NdAlO3(11-20) (R-3c) on top of P(010) (Cmce) by ML-r2SCAN+rVV10 (remark: this method failed a lab check) => ideal work of separation 0.41 J m⁻²
Ta2MgY4Na2K2O14 in Ama2, No. 40 by ML-r2SCAN => bulk modulus B_0 102 GPa
Hf3Mn in Pm-3m, No. 221, Mn and Hf on each other's sites, charge: 0 by ML-r2SCAN => energy cost of swapping two nearby atoms 1.15 eV
InKRb2F6 in P1, No. 1 by ML-HSE06 => predicted electronic band gap 7.28 eV
CoAlRb2O4 in Cc, No. 9 by ML-r2SCAN => bulk modulus B_0 58 GPa
NaSb3F13 in R-3, No. 148 by ML-r2SCAN => effective hole mass 9.4 m0
Al14YGdO24 in I212121, No. 24 by ML-r2SCAN and HSE06 => static dielectric constant ε_0 11.7
TiTb3N4 in Pm-3m, No. 221, Tb and Ti on each other's sites, charge: 0 by ML-r2SCAN => energy cost of swapping two nearby atoms -0.35 eV
NaSbO3/SrGeO3 on SrTiO3(001) by an ML model of a dielectric-dependent hybrid+SOC (remark: this method failed a lab check) => valence band discontinuity ΔE_v (positive if higher in NaSbO3) -0.93 eV
Ir2BaB2(112) surface in I4/mmm, No. 139 by ML-r2SCAN => surface energy 1.32 J m⁻²
In2O3(001) surface in I41/amd, No. 141, from the bulk band edges by ML-HSE06 => ionization energy 7.36 eV
Nb3Na5K10O15(110) surface in P422, No. 89 by ML-r2SCAN => surface energy 0.53 J m⁻²